# Surrogate-model predictions for possibly hypothetical materials

Q: What does ML-r²SCAN give for MgRh<sub>6</sub>Zn<sub>3</sub>Si in P-6m2?
A: The least unscreened plasma energy over polarisations is 3.94 eV.